Machine-learning estimates, not calculations

Formula, Symmetry, Case, Functional, Remark, E_CBM - E(0/2−) [eV]
HfO2, "Pca21, orthorhombic", defect pair of a W atom occupying a Hf lattice site and a Hf-site vacancy, estimated hybrid DFT (HSE06), shallow levels aren't counted, 4.54